Estimated by a model fitted to DFT

compound & theory & remark & work of separation W_sep [J/m²] \\
\hline
face-centered cubic Ac(110) on tetragonal Pb₂ZrTiO₆(100) [perovskite (110)] & ML-r²SCAN+rVV10 & this method failed a lab check: work of separation & 2.76 \\
Fm-3m Pt(111) on Pnma Pd3B(110) & ML-r²SCAN+rVV10 & - & 3.58 \\